# A fitted model's guesses (not simulated directly)

When Co(0001) deposited on HfO2(110) (polar orthorhombic hafnia type) is calculated with ML-r²SCAN+rVV10 (remark: this method failed a lab check), the work of separation is 1.76 J/m2.
We ran ML-r2SCAN on the (10-12) surface plane of Pd2AuTe6 (P-31m, No. 162) and found that its γ_surf is 0.35 J/m2.
When the (100) surface plane of ZrMo9 (P4/m, No. 83) is calculated with ML-r2SCAN, the E_vac − EF is 3.93 eV.
We ran ML-r²SCAN+rVV10 on Sr14Sn3P12 (R3, No. 146) and found that its me* is 2.25 m_0.
We ran ML-r²SCAN+rVV10 with HSE06 band edges on trigonal BaMg2As2(0001) grown on cubic PbS(100) and found that its band offset VBM(film) − VBM(substrate) is -0.09 eV.
When C8H8I2CoN4 (I4_122, No. 98) is calculated with ML-r²SCAN+rVV10 and HSE06, the static εr is 4.35.
We ran ML-r2SCAN on AgPdO2 (Pmna, No. 53) and found that its me* is 1.39 m_0.
When a crystalline Mo3NbC4 gate electrode on a-HfSiO4 is calculated with ML-r2SCAN (remark: a learned potential made the glass; this method failed a lab check), the metal gate effective work function is 4.56 eV.
We ran ML-r2SCAN on the (10-10) surface plane of Sc2Co3Sn (P6_3/mmc, No. 194) and found that its γ_surf is 1.62 J/m2.
When LaLuInGaO2 (Pmm2, No. 25) is calculated with ML-r2SCAN, the intrinsic resistivity at 300 K is 47 μΩ-cm.
When BiSnSe2Cl (C2/m, No. 12) is calculated with ML-HSE06, the predicted VBM–CBM gap is 0.95 eV.
When ordered Mg0.5Cd0.5Sb2 (P2_1, No. 4) is calculated with ML-r²SCAN+rVV10, quasi-harmonic to first order, the mean linear thermal expansion coefficient at 300 K from r2SCAN is 7.1 ppm/°C.